Formula  Symmetry  Theory  Predicted onset above band gap [eV]
NiCa₂PoO₆  #14  ML-r2SCAN+U shifted to the HSE06 gap  0.434
CaMnRb₂Cl₆  #225  ML-r2SCAN+U+rVV10 shifted to the HSE06 gap  0.315